Predictions of a model fitted to DFT for real and hypothetical materials:

glassy Si₂₅As₃₃Se₂₅S₁₇ (at.%) was studied in ML-r2SCAN+rVV10 (remark: a learned potential made the glass), where its energy of formation from the elements equals -0.22 eV/atom.

glassy (ZnO)₀.₇₁(WO₃)₀.₁₉(HfO₂)₀.₁ was studied in ML-r2SCAN+rVV10 (remark: a learned potential made the glass), where its energy of formation from the elements equals -2.03 eV/atom.

Within ML-r2SCAN+rVV10, glassy (TeO₂)₀.₇₁(TiO₂)₀.₂₉ (remark: a learned potential made the glass) is found to have an energy of formation from the elements of -1.71 eV/atom.

melt-quenched amorphous Ni₄₈Ti₂₆P₂₆ (at.%) was studied in ML-r²SCAN (remark: a learned potential made the glass), where its energy of formation from the elements equals -0.68 eV/atom.

Within ML-r2SCAN+rVV10, glassy Si₀.₅₂Ca₀.₄₂Al₀.₀₆O₀.₉₀₉N₀.₄₂₈ (remark: a learned potential made the glass) is found to have an energy of formation from the elements of -2.58 eV/atom.

Within ML-r2SCAN+rVV10, amorphous Si55K25Mn15Na5 oxide (remark: a learned potential made the glass) is found to have an energy of formation from the elements of -2.73 eV/atom.

Within ML-r2SCAN+rVV10, glassy Fe₂₉Si₉N₁₄H₄₈ (at.%, mass density 2.080 g cm⁻³) (remark: a learned potential made the glass) is found to have an energy of formation from the elements of -0.03 eV/atom.

glassy (Al₂O₃)₀.₂₇₅(Sc₂O₃)₀.₁₇₄(HfO₂)₀.₃₁₉(SiO₂)₀.₂₃₂ was studied in ML-r2SCAN+rVV10 (remark: a learned potential made the glass), where its energy of formation from the elements equals -3.43 eV/atom.

glassy (Ga₂O₃)₀.₅₅(ZnO)₀.₂₇₉(SiO₂)₀.₁₇₁ was studied in ML-r2SCAN+rVV10 (remark: a learned potential made the glass), where its energy of formation from the elements equals -2.06 eV/atom.

glassy (Al₂O₃)₀.₉₁(Bi₂O₃)₀.₀₉ was studied in ML-r2SCAN+rVV10 (remark: a learned potential made the glass), where its energy of formation from the elements equals -3.07 eV/atom.

Within ML-r2SCAN+rVV10, glassy Si₀.₅₉B₀.₄₁O₁.₆₁₃N₀.₁₂₁ (remark: a learned potential made the glass) is found to have an energy of formation from the elements of -2.65 eV/atom.

amorphous Ti69Sr31 oxide was studied in ML-r2SCAN+rVV10 (remark: a learned potential made the glass), where its energy of formation from the elements equals -3.38 eV/atom.

Within ML-r2SCAN+rVV10, amorphous Ti84Ga16 oxide (remark: a learned potential made the glass) is found to have an energy of formation from the elements of -3.12 eV/atom.

Within ML-r²SCAN, melt-quenched amorphous Zr₅₈Cu₁₉Ni₁₃Ta₁₀ (at.%) (remark: a learned potential made the glass) is found to have an energy of formation from the elements of -0.04 eV/atom.

Within ML-r2SCAN+rVV10, glassy Ge₃Si₁₇S₈₀ (at.%) (remark: a learned potential made the glass) is found to have an energy of formation from the elements of -0.32 eV/atom.

Within ML-r2SCAN+rVV10, glassy P₀.₈₆Al₀.₁₄O₀.₆₀₃N₁.₁₇₁ (remark: a learned potential made the glass) is found to have an energy of formation from the elements of -1.37 eV/atom.

glassy Fe₂₃Al₂₀C₄₃H₁₄ (at.%, mass density 3.118 g cm⁻³) was studied in ML-r2SCAN+rVV10 (remark: a learned potential made the glass), where its energy of formation from the elements equals 0.34 eV/atom.

amorphous As54Se46 was studied in ML-r2SCAN+rVV10 (remark: a learned potential made the glass), where its energy of formation from the elements equals 0.01 eV/atom.

Within ML-r2SCAN+rVV10, amorphous La53Ti25Pt22 oxide (remark: a learned potential made the glass) is found to have an energy of formation from the elements of -3.20 eV/atom.

glassy Ge₃₁Si₂₈Te₂₆Se₁₅ (at.%) was studied in ML-r2SCAN+rVV10 (remark: a learned potential made the glass), where its energy of formation from the elements equals 0.02 eV/atom.

glassy (ZrO₂)₀.₆₂(Y₂O₃)₀.₂₆₆(TiO₂)₀.₁₁₄ was studied in ML-r2SCAN+rVV10 (remark: a learned potential made the glass), where its energy of formation from the elements equals -3.74 eV/atom.

Within ML-r2SCAN+rVV10, glassy Si₀.₆₄Ta₀.₃₆O₁.₄₀₂N₀.₅₁₉ (remark: a learned potential made the glass) is found to have an energy of formation from the elements of -2.39 eV/atom.

glassy TeO₁.₃₈₁N₀.₄₁₃ was studied in ML-r2SCAN+rVV10 (remark: a learned potential made the glass), where its energy of formation from the elements equals -0.91 eV/atom.

glassy Ge₂₃As₄₄Se₃₃ (at.%) was studied in ML-r2SCAN+rVV10 (remark: a learned potential made the glass), where its energy of formation from the elements equals -0.02 eV/atom.

Within ML-r2SCAN+rVV10, glassy Si₀.₆₈Ca₀.₁₇Y₀.₁₅O₁.₀₀₉N₀.₄₉₇ (remark: a learned potential made the glass) is found to have an energy of formation from the elements of -2.53 eV/atom.

Within ML-r2SCAN+rVV10, glassy (ZrO₂)₀.₈₅₁(Nb₂O₅)₀.₁₂₁(La₂O₃)₀.₀₂₉ (remark: a learned potential made the glass) is found to have an energy of formation from the elements of -3.49 eV/atom.

glassy Ta₅₄Sn₁₆Se₃₀ (at.%) was studied in ML-r2SCAN+rVV10 (remark: a learned potential made the glass), where its energy of formation from the elements equals -0.28 eV/atom.

glassy Si₀.₉₃Ba₀.₀₇O₁.₀₈₉N₀.₅₆₁ was studied in ML-r2SCAN+rVV10 (remark: a learned potential made the glass), where its energy of formation from the elements equals -2.26 eV/atom.

glassy (SiO₂)₀.₈₀₂(Al₂O₃)₀.₀₉₉(SrO)₀.₀₉₉ was studied in ML-r2SCAN+rVV10 (remark: a learned potential made the glass), where its energy of formation from the elements equals -3.05 eV/atom.

glassy (ZrO₂)₀.₅₈₅(Al₂O₃)₀.₂₂(SiO₂)₀.₁₉₅ was studied in ML-r2SCAN+rVV10 (remark: a learned potential made the glass), where its energy of formation from the elements equals -3.38 eV/atom.

Within ML-r2SCAN+rVV10, glassy (SrO)₀.₈₃(La₂O₃)₀.₁₄(Ta₂O₅)₀.₀₂₉ (remark: a learned potential made the glass) is found to have an energy of formation from the elements of -3.14 eV/atom.

melt-quenched amorphous Ni₇₁Co₁₅Hf₁₄ (at.%) was studied in ML-r²SCAN (remark: a learned potential made the glass), where its energy of formation from the elements equals -0.11 eV/atom.